Approximate values: calculated results with some random noise added.

Based on approximate PBE0, the pair binding energy (V_N⁺¹ + Hᵢ⁺¹ → (V_N–Hᵢ)⁺², positive means attraction) for hydrogen in an interstitial position next to a nitrogen monovacancy in zinc-blende boron nitride (remark: the atom fills the vacancy; v_N–H_i can rearrange into a lower defect; v_N can rearrange into a lower defect) is estimated at about 3.05 eV.
Q: What is the approximate HSE06 pair binding energy (neutral defects, positive means attraction) for an aluminum dopant on a zinc site next to an aluminum dopant on a zinc site in wurtzite zinc(II) oxide? A: about -0.2 eV.
As for hydrogen in an interstitial position next to hydrogen in an interstitial position in low quartz (silicon dioxide) (remark: the host may rearrange around H_i–H_i(-2)), the pair binding energy (Fermi energy at the conduction band edge, positive means attraction) with approximate HSE06 comes out at -0.67 eV.
The short answer is that the approximate HSE06 (0 0 1) in-plane migration barrier for diffusion of interstitial aluminum in hexagonal lanthanum(III) oxide (+3 charge state) (remark: The lowest form distorts the whole of the smaller supercell, so paths through it had only the larger one's lighter search; The lowest form's or the saddle's largest moves, in the smaller cell and then in HSE06, add up to over 0.8 Å, so HSE06's value is less sure) is 1.43 eV.
Question: For Ge on Y's site next to Si on Y's site in cubic Y2O3 (Ia-3), what is the (0/-2) CTL above the VBM in approximate r²SCAN? Answer: about 4.2 eV.
Entry for the Si₁₋ₓGeₓ (x = 0.40625)/Si₀.₂₁₈₇₅Ge₀.₆₅₆₂₅Sn₀.₁₂₅ heterojunction, coherently strained to (001)-oriented Si₀.₂₅Ge₀.₇₅: approximate HSE06+SOC CBO (Si₀.₂₁₈₇₅Ge₀.₆₅₆₂₅Sn₀.₁₂₅ relative to Si₀.₅₉₃₇₅Ge₀.₄₀₆₂₅) = about 0.43 eV.
